Machine-learning estimates, not calculations

Crystal  Space group  System  Functional  Remark  Result
4H-SiC  -  diffusion of interstitial vanadium, q=+2  estimated DFT-r2SCAN  -  migration barrier 3.07 eV
HfO2  Pca21  O on Hf's site next to Zr on Hf's site  ML-DFT-HSE06  shallow levels aren't counted  (3−/4−) charge transition level above the VBM 4.3 eV